Surrogate-model predictions

Formula & Theory & Remark & Work of separation W_sep [J/m^2] \\
\hline
Ta5N6(0001)/YFeO3(110) interface & surrogate r2SCAN+rVV10 & this method failed a lab check: work of separation & 3.38 \\
Rh(111)/Ti5Si4(001) interface & surrogate r2SCAN+rVV10 & - & 4.91 \\
cubic TaN(100)/PrMg2(100) interface & surrogate r2SCAN+rVV10 & - & 2.12 \\
Fm-3m NaBr(100) on P63mc AlN(10-10) & surrogate r2SCAN+rVV10 & - & 0.73 \\
Ce(001)/YAlO3(100) interface & surrogate r2SCAN+rVV10 & this method failed a lab check: a work of adhesion's change between two substrates & 1.62 \\
PtCoO2(01-12)/Al(100) interface & surrogate r2SCAN+rVV10 & - & 2.97 \\
Zn(0001) on CaCO3(10−14) (calcite structure) & surrogate r2SCAN+rVV10 & this method failed a lab check: a work of adhesion's change between two substrates & 0.41 \\
NiAl(110)/LaPt2(110) interface & surrogate r2SCAN+rVV10 & - & 3.02 \\
Tl2PtCl6(111)/MoSe2(0001) interface & surrogate r2SCAN+rVV10 & - & 0.35 \\
BaTiF6(10-10)/OsAl2(001) interface & surrogate r2SCAN+rVV10 & - & 0.94 \\
Pt2Si(112)/MgSiAs2(110) interface & surrogate r2SCAN+rVV10 & this method failed a lab check: work of separation & 1.94 \\
Ti2InN(10-10)/TaRu(101) interface & surrogate r2SCAN+rVV10 & - & 2.19 \\
TaSi2(0001)/SrMg2Sb2(0001) interface & surrogate r2SCAN+rVV10 & this method failed a lab check: work of separation & 1.77 \\
Al(111)/V2C(111) interface & surrogate r2SCAN+rVV10 & this method has passed no lab check, and failed one on pairs that react & 3.25 \\
AlTi4N3(0001)/YGa2(10-11) interface & surrogate r2SCAN+rVV10 & - & 3.34 \\
Mo(100)/Mg(0001) interface & surrogate r2SCAN+rVV10 & - & 2.67 \\
Al(001)/Nb2O5(100) interface & surrogate r2SCAN+rVV10 & this method failed a lab check: a work of adhesion's change between two substrates & 1.27 \\
Cd(10-10)/K2Se(111) interface & surrogate r2SCAN+rVV10 & this method failed a lab check: work of separation & 0.46 \\
MoSi2(110)/VH2(111) interface & surrogate r2SCAN+rVV10 & - & 2.68 \\
P6/mmm LaGa2(0001) on Pca21 HfO2(100) & surrogate r2SCAN+rVV10 & this method failed a lab check: work of separation & 1.8 \\
Hf3Si2(110)/Co2MnGa(110) interface & surrogate r2SCAN+rVV10 & - & 4.12 \\
WB2(10-12)/Be(0001) interface & surrogate r2SCAN+rVV10 & - & 3.06 \\
GeS(100)/Rb2O(110) interface & surrogate r2SCAN+rVV10 & - & 0.79 \\
TiAl3(101)/Na2HgO2(110) interface & surrogate r2SCAN+rVV10 & this method failed a lab check: work of separation & 3.22 \\